Rough figures, taken from calculations and perturbed at random

Formula	System	Functional	Remark	Migration barrier in all three dimensions [eV]
rhombohedral LaAlO$_3$	Ta diffusing interstitially, q = +5	approximate DFT-r2SCAN	In r2SCAN a form with the displaced host atom further from the guest, or the host further rearranged, lies up to 0.7 eV below the lowest compact form	3.8